{"compound": "Sr₄Zn₃Bi₅", "space_group": "P6₃/mmc", "system": "(0001) slab", "method": "ML-DFT-r2SCAN", "surface energy γ [J m⁻²]": 0.52}
{"compound": "Ga3As", "space_group": "Fm-3m", "method": "ML-DFT-r2SCAN", "intraband plasma frequency [eV]": 8.74}
{"compound": "NiTiSb2", "space_group": "P-3m1", "method": "ML-DFT-r2SCAN", "predicted energy band gap [eV]": 0.00}
{"compound": "TiTaC₂", "space_group": "R3̄m", "method": "ML-r2SCAN, from the Fermi surface", "average plasma frequency ω_p [eV]": 6.35}
{"compound": "amorphous Hf59Ga41 oxide", "method": "ML-DFT-r2SCAN", "remark": "a learned potential made the glass", "low-frequency dielectric constant": 15.9}
{"compound": "SrCaZnGa", "space_group": "Amm2", "system": "(011) slab", "method": "ML-DFT-r2SCAN", "E_vac − E_F [eV]": 2.60}
{"compound": "amorphous Al88La12 oxynitride with 11% N", "method": "ML-DFT-r2SCAN", "remark": "a learned potential made the glass", "low-frequency dielectric constant": 11.0}
{"compound": "GaAs/InₓGa₁₋ₓP (x = 0.6875) heterostructure, coherently strained to (001)-oriented InP", "method": "ML-HSE06 + spin-orbit coupling", "remark": "this method failed a lab check", "electron barrier from the first layer into the second layer [eV]": 0.16}
{"compound": "In₀.₃₇₅Al₀.₆₂₅As₀.₆₂₅P₀.₃₇₅/Al₀.₆₈₇₅Ga₀.₃₁₂₅As₀.₈₁₂₅Sb₀.₁₈₇₅ heterostructure, coherently strained to (001)-oriented InP", "method": "ML-HSE06 + spin-orbit coupling", "remark": "this method failed a lab check", "hole barrier from the first layer into the second layer [eV]": -0.32}
{"compound": "Bi6Ga", "space_group": "R-3m", "method": "ML-r2SCAN, quasi-harmonic to first order", "direction-averaged linear expansion coefficient α_L(300 K) computed with the r2SCAN functional [×10⁻⁶ K⁻¹]": 15.8}
{"compound": "TeSe₂", "space_group": "R3̄m", "system": "selenium-site fluorine", "method": "ML-DFT-HSE06", "remark": "further charges may be stable", "ε(0/+) − E_v [eV]": 0.40}
{"compound": "ZrCo₆Ge₆", "space_group": "P6/mmm", "method": "ML-DFT-r2SCAN", "shear modulus [GPa]": 110}